- AgCuHgGeSe4 [I-4]: ML-r²SCAN+rVV10 shear modulus G 18 GPa
- Ag1 Ir7 Ru7 Zr1 [P-6m2]: ML-DFT (r2SCAN) heat of formation -0.1 eV atom⁻¹
- amorphous GaGeSbSe (atomic ratio Ga:Ge:Sb:Se = 6:18:15:61): ML-r²SCAN+D3 (remark: a learned potential made the glass) predicted electronic gap not counting tail states 1.7 eV
- cubic lanthanum monosulfide (100)/orthorhombic nickel monosilicide (011): ML-r²SCAN+rVV10 (remark: this method failed a lab check) separation work 1.9 J/m²
- Sc5Cu2 [C2/c], neutral Cu vacancy, Cu-rich: ML-DFT (r2SCAN) defect formation energy 1.4 eV
- hexagonal hafnium diboride (10-11)/tetragonal silver indium sulfide (101) stack: ML-r²SCAN+rVV10 with HSE06 band edges (remark: this method failed a lab check) Schottky barrier height for electrons 0.1 eV
- Ho3Si2S [Immm]: ML-DFT (r2SCAN) room-temperature resistivity 27 μΩ-cm
- (01-11)-oriented Mn1 O2 Sr1 surface [P3121]: an ML model of the study of adsorption in HSE06 (starting from r²SCAN's structures) hydrogen adsorption energy calculated with the HSE06 hybrid functional -0.6 eV
- Mg2ZnO3 [Cc], O vacancy: ML-r²SCAN+rVV10 with HSE06 band edges (remark: further charges may be stable) charge-state transition level (0/-) referenced to the VBM 4.7 eV
- Ge12 Hg1 S12 Se4 Sn3 [P-1]: ML-r²SCAN+rVV10 incompressibility 26 GPa
- amorphous CaNbZnB (atomic ratio Ca:Nb:Zn:B = 48:20:10:22): ML-DFT (r2SCAN) (remark: a learned potential made the glass) dens. 2.9 g/cm^3
- (01-12)-oriented F6 Li1 Ru1 surface [R-3]: ML-DFT (r2SCAN) VBM depth below vacuum 9.1 eV